Machine-learning estimates, not calculations

Crystal & Method & Remark & Ideal work of separation [J/m^2] \\
\hline
MoN(10-10) on a NbAu₂(11-20) substrate & ML-estimated r2SCAN+rVV10 & - & 3.4 \\
cubic HfO₂(110) on a cubic GeTe(110) substrate & ML-estimated r2SCAN+rVV10 & - & 0.8 \\
MnP-structured NiGe(011) with a K(110) overlayer & ML-estimated r2SCAN+rVV10 & this method has passed no lab check, and failed one on pairs that react & 1.2 \\
Er(0001) on a CuAl₂(110) substrate & ML-estimated r2SCAN+rVV10 & - & 2.9 \\
C-terminated antiperovskite-structured Ti₃AlC(001) with a Cu(001) overlayer & ML-estimated r2SCAN+rVV10 & this method has passed no lab check, and failed one on pairs that react & 2.9 \\
Dy(0001) on a TiAl₃(101) substrate & ML-estimated r2SCAN+rVV10 & - & 2.9 \\
I4/mcm CoSn2(110) on F-43m CdTe(111)A & ML-estimated r2SCAN+rVV10 & this method failed a lab check: work of separation & 1.1 \\
V₃Ge(100) on a Zr₉S₂(001) substrate & ML-estimated r2SCAN+rVV10 & - & 3.8 \\
P63/mmc Ti(10-11) on Cmcm YSi(001) & ML-estimated r2SCAN+rVV10 & - & 2.9 \\
Pt₃Ge₂(101) on a body-centered cubic W(110) substrate & ML-estimated r2SCAN+rVV10 & - & 4 \\
NbAu₂(11-20) on a CuS₂(100) substrate & ML-estimated r2SCAN+rVV10 & - & 2.2 \\
Cr₂AlC(0001) on a trigonal SiO₂(01-11) substrate & ML-estimated r2SCAN+rVV10 & this method failed a lab check: work of separation & 2.4 \\
NdTe(100) on a K₃AuO(100) substrate & ML-estimated r2SCAN+rVV10 & this method failed a lab check: work of separation & 0.5 \\
AuZn(100) on a TaB(111) substrate & ML-estimated r2SCAN+rVV10 & - & 3.1 \\
CrO₂(110) on a VNi₃(101) substrate & ML-estimated r2SCAN+rVV10 & - & 4 \\
NdZn(100) on a SrGa₄(103) substrate & ML-estimated r2SCAN+rVV10 & - & 1.9 \\